Surrogate-model predictions

We ran estimated r2SCAN+rVV10 on a hexagonal La(0001)/cubic GaN(111)A stack (remark: this method failed a lab check: work of separation) and found that its work of separation is 3.04 J m⁻².

When a MoC(10-11)/CrB4(100) stack is calculated with estimated r2SCAN+rVV10, the work of separation is 4.55 J m⁻².

When a Ti5Te4(110)/YGa2(0001) stack is calculated with estimated r2SCAN+rVV10, the work of separation is 1.58 J m⁻².

When Rh(001) on YB-terminated aluminium diboride-structured YB2(11−21) is calculated with estimated r2SCAN+rVV10 (remark: this method has passed no lab check, and failed one on pairs that react), the work of separation is 4.86 J m⁻².

We ran estimated r2SCAN+rVV10 on a BaMoO3(110)/Sc3InN(100) stack and found that its work of separation is 2.17 J m⁻².

When a ZrH2(112)/Ti2O(01-11) stack is calculated with estimated r2SCAN+rVV10, the work of separation is 2.15 J m⁻².

When Cu3Au(111) on scheelite-structured HfGeO4(001) is calculated with estimated r2SCAN+rVV10 (remark: this method failed a lab check: a work of adhesion's change between two substrates), the work of separation is 0.76 J m⁻².

We ran estimated r2SCAN+rVV10 on a TiGa3(001)/YScO3(100) stack (remark: this method failed a lab check: work of separation) and found that its work of separation is 1.62 J m⁻².

We ran estimated r2SCAN+rVV10 on Fm-3m VH2(110) on Pm-3m FeCo(110) and found that its work of separation is 4.05 J m⁻².

When an Y4C5(010)/Ca2Sn(100) stack is calculated with estimated r2SCAN+rVV10 (remark: this method failed a lab check: work of separation), the work of separation is 1.42 J m⁻².

When a TaSe3(001)/Ba2CaWO6(112) stack is calculated with estimated r2SCAN+rVV10 (remark: this method failed a lab check: work of separation), the work of separation is 0.61 J m⁻².

We ran estimated r2SCAN+rVV10 on an Ir(110)/IrSb3(110) stack (remark: this method failed a lab check: work of separation) and found that its work of separation is 3.32 J m⁻².

We ran estimated r2SCAN+rVV10 on Rh(001) on Ca-terminated orthorhombic perovskite-structured CaZrO3(010) (remark: this method failed a lab check: a work of adhesion's change between two substrates) and found that its work of separation is 1.45 J m⁻².

We ran estimated r2SCAN+rVV10 on I4/mmm Gd2BiO2(101) on Fm-3m Ca(111) and found that its work of separation is 1.77 J m⁻².

When a ThRh3(111)/TeO3(0001) stack is calculated with estimated r2SCAN+rVV10 (remark: this method failed a lab check: work of separation), the work of separation is 4.09 J m⁻².

We ran estimated r2SCAN+rVV10 on a TiPtSn(100)/Sr2ZnN2(001) stack and found that its work of separation is 1.24 J m⁻².

When a PdSi(011)/IrSi(011) stack is calculated with estimated r2SCAN+rVV10, the work of separation is 3.64 J m⁻².

When a TeO2(101)/RbLaSe2(10-14) stack is calculated with estimated r2SCAN+rVV10, the work of separation is 0.69 J m⁻².

When an Y2C3(100)/Mo2N(100) stack is calculated with estimated r2SCAN+rVV10, the work of separation is 2.17 J m⁻².

When a Pd3S(001)/BaPd(010) stack is calculated with estimated r2SCAN+rVV10, the work of separation is 2.26 J m⁻².

When Pnma ScAlO3(001) on R-3c IrF3(01-12) is calculated with estimated r2SCAN+rVV10, the work of separation is 2.23 J m⁻².

We ran estimated r2SCAN+rVV10 on an InF3(01-12)/SnSe(100) (Pnma) stack and found that its work of separation is 0.26 J m⁻².

We ran estimated r2SCAN+rVV10 on Mo(110) on FeB-structured TiB(101) (remark: this method has passed no lab check, and failed one on pairs that react) and found that its work of separation is 4.3 J m⁻².

We ran estimated r2SCAN+rVV10 on a Nb3S4(10-10)/RuB2(110) stack and found that its work of separation is 2.17 J m⁻².

When a NbRu(101)/tetragonal GeO2(101) stack is calculated with estimated r2SCAN+rVV10 (remark: this method failed a lab check: work of separation), the work of separation is 3.65 J m⁻².

We ran estimated r2SCAN+rVV10 on a Mo2GaC(0001)/InP(110) stack (remark: this method failed a lab check: work of separation) and found that its work of separation is 3.12 J m⁻².

When a Ti2InN(0001)/Ni2In3(01-11) stack is calculated with estimated r2SCAN+rVV10, the work of separation is 3.33 J m⁻².

We ran estimated r2SCAN+rVV10 on a FeCo(110)/ZrCoBi(110) stack (remark: this method failed a lab check: work of separation) and found that its work of separation is 3.18 J m⁻².

When Li(110) on TiAl-ended Ti3AlC(111) (antiperovskite structure) is calculated with estimated r2SCAN+rVV10 (remark: this method has passed no lab check, and failed one on pairs that react), the work of separation is 1.83 J m⁻².

When a TiRe(100)/Si(100) stack is calculated with estimated r2SCAN+rVV10 (remark: this method failed a lab check: work of separation), the work of separation is 5.15 J m⁻².

When Pt(001) on N-terminated TaN(10−12) (tungsten carbide type) is calculated with estimated r2SCAN+rVV10 (remark: this method has passed no lab check, and failed one on pairs that react), the work of separation is 2.64 J m⁻².

We ran estimated r2SCAN+rVV10 on P4/mmm TiAlN2(001) [rock salt (100)] on P63/mmc TaS2(0001) and found that its work of separation is 2.32 J m⁻².